Approximate values from a learned model for possibly hypothetical materials (not simulated directly).

We ran ML-r2SCAN+U on Al2Cr3Fe10O24 (P3m1) (remark: without LO-TO splitting) and found that its maximum zone-center phonon frequency (no LO-TO splitting) is 792 1/cm.